Properties predicted by machine learning for possibly hypothetical materials (not simulated directly).

With ML-r²SCAN, we obtain for ScMnPd₂ in I4/mmm a shear modulus G of 39 GPa.